Note: every value here is a machine-learned estimate of the named method's result; none was calculated or measured. Some random noise has been added.

In the surrogate r2SCAN description of one Pd atom in an interstitial position at the interface that Ge(001) forms with ScPd (remark: an idealized interface), the interface segregation energy (lowest-energy interface site minus semiconductor bulk site) is about -2.1 eV.
The entry for one Fe atom in an interstitial position at the boundary between Si(001) and a film of NbGe2 (CrSi2 type) (remark: an idealized interface) records the surrogate r2SCAN best-site segregation energy (interface minus semiconductor interior) as about -2.85 eV.
[surrogate HSE06] The defect binding energy (pair and separate parts all uncharged, positive means bound) for the 1NN complex of a single Nb interstitial with a single Co atom replacing Ge in germanium is about 2.5 eV.
Within surrogate HSE06, the neutral-pair binding energy for Si (Fd-3m) containing one Sc atom in place of a host Si atom and substitutional Ag on the Si site as nearest neighbours comes to about 1.78 eV.
The surrogate r2SCAN value of the separation energy per unit area (after relaxation, impurity kept on the side that minimizes the energy) for a film of Nb(110) on Zr-ended orthorhombic perovskite-type CaZrO3(010) with S at a coverage of 0.81 ML at the interface (remark: not checked against measurements) is 0.4 J/m².
The value we adopt for the surrogate HSE06 binding energy (energy released when two neutral defects form a neutral pair) of interstitial Hf next to the Zn-on-Ge substitution in quartz-type GeO2 is 7.09 eV.
